Rough figures, taken from calculations and perturbed at random.

The value we adopt for the approximate r2SCAN meta-GGA migration barrier (in all three dimensions) of diffusion of interstitial Co in fluorite-type CaF2 (charge state +1, unpaired electrons: 2) is about 2.0 eV.
According to approximate HSE06 hybrid DFT, the binding energy (positive if they attract) (between neutral defects) for the Si–Y complex (Si_Zr–Y_Zr) in m-ZrO2 equals about 0.5 eV.
The value we adopt for the approximate HSE06 hybrid DFT metastable transition level below conduction band (+1/0) of Si substituting for B (Si_B) in c-BN is 0.6 eV.
In this work, the transition level below conduction band (+2/+1) for the As–S complex (As_C–S_C) in diamond (C) (remark: As_C–S_C(+1) has rearranged away from the named sites; the host may rearrange around As_C–S_C(+1)) at the approximate HSE06 hybrid DFT level is 4.0 eV.
